Estimated by a model fitted to DFT

orthorhombic HfSi₂(001)/cubic Al(111) was studied in estimated r2SCAN+rVV10, where its work of separation W_sep equals 2.2 J m⁻².
Within estimated r2SCAN+rVV10, orthorhombic V₃B₄(110)/tetragonal InGaP₂(100) [zincblende (110)] (remark: this method failed a lab check: work of separation) is found to have a work of separation W_sep of 1.95 J m⁻².
Within estimated r2SCAN+rVV10, cubic Cs₂PtCl₆(110)/hexagonal CdBr₂(0001) is found to have a work of separation W_sep of 0.14 J m⁻².
Within estimated r2SCAN+rVV10, CuZn(110) bonded to Nb₂C(0001) (anti-CdI2 structure) (remark: this method has passed no lab check, and failed one on pairs that react) is found to have a work of separation W_sep of 3.95 J m⁻².
Within estimated r2SCAN+rVV10, monoclinic MoO₂(010)/cubic SrCl₂(111) (remark: this method failed a lab check: work of separation) is found to have a work of separation W_sep of 0.6 J m⁻².
Within estimated r2SCAN+rVV10, TiSi₂(001) (Fddd)/cubic TiIr₃(111) is found to have a work of separation W_sep of 5.3 J m⁻².
cubic PbTe(110)/trigonal BeF₂(101̄1) was studied in estimated r2SCAN+rVV10, where its work of separation W_sep equals 0.58 J m⁻².
Fm-3m K2SnCl6(110) on Pmn21 AgCd2GaS4(100) was studied in estimated r2SCAN+rVV10, where its work of separation W_sep equals 0.28 J m⁻².
Within estimated r2SCAN+rVV10, P-3m1 CaMg2As2(0001) on Pnma Sn2S3(001) is found to have a work of separation W_sep of 0.47 J m⁻².
Within estimated r2SCAN+rVV10, hexagonal V₂AlC(0001)/cubic NdZn(100) is found to have a work of separation W_sep of 3.5 J m⁻².
tetragonal InGaSb₂(001) [zincblende (100)]/tetragonal ZnSnSb₂(100) was studied in estimated r2SCAN+rVV10, where its work of separation W_sep equals 0.83 J m⁻².
tetragonal Mo₃B₂(201)/tetragonal Cu₂HgSiTe₄(110) was studied in estimated r2SCAN+rVV10 (remark: this method failed a lab check: work of separation), where its work of separation W_sep equals 2.08 J m⁻².
Within estimated r2SCAN+rVV10, cubic LaAlO₃(110)/orthorhombic NdGaO₃(100) is found to have a work of separation W_sep of 3.37 J m⁻².
Within estimated r2SCAN+rVV10, tetragonal InBi(001)/cubic HfN(100) is found to have a work of separation W_sep of 1.14 J m⁻².
tetragonal WSi₂(001)/hexagonal YSi₂(101̄1) was studied in estimated r2SCAN+rVV10, where its work of separation W_sep equals 2.15 J m⁻².
cubic ZrN(100)/orthorhombic As₂SO₆(001) was studied in estimated r2SCAN+rVV10 (remark: this method failed a lab check: work of separation), where its work of separation W_sep equals 2.03 J m⁻².